At the ML-r2SCAN+rVV10 level, amorphous Zn58W24Se18 oxide (remark: a learned potential made the glass) shows a gravimetric density of 5.63 g/cc.